Machine-learning estimates for materials that may not exist.

Within ML-r²SCAN+rVV10, a bilayer of Na2WSe4 (remark: this method failed a lab check) is found to have a W_sep of 0.242 J/m^2.
Within ML-r²SCAN+rVV10, Y and P on each other's sites in YP (F-43m) (charge: 0) is found to have an E_f (close antisite pair) of 6.11 eV.
MgSb2 (P43212) (temp. 300 K) was studied in ML-DFT (r2SCAN), where its isotope-pure lattice thermal conductivity (LTC) equals 4.3 W m-1 K-1.
Within ML-DFT (r2SCAN), Co3Fe/a-SiO2 (remark: a learned potential made the glass; this method failed a lab check) is found to have an effective metal work function of 4.21 eV.
the Re(0001)/LaOCl(001) interface was studied in ML-r²SCAN+rVV10 with HSE06 band edges, where its Schottky barrier to the conduction band equals 1.70 eV.
Within ML-DFT (r2SCAN), CaZrSb (I4/mmm) is found to have an estimated band-gap energy of 0.00 eV.
Within ML-HSEsol, CdZnP4 (P41) is found to have a clamped-ion dielectric permittivity ε(∞) of 8.4.
Within ML-r²SCAN+rVV10, NiB(010) [Cmcm] with a Sc2O2S(0001) [P63/mmc] overlayer, coincidence cell 4 (remark: this method failed a lab check) is found to have an ideal work of separation of 0.94 J/m^2.